Crystal  Symmetry  Method  Predicted band gap [eV]
Ag₂SiF₆  P4₂/mnm, No. 136  ML-HSE06  4.27
Ag₂MgSiS₄  Ama2, No. 40  ML-HSE06  2.87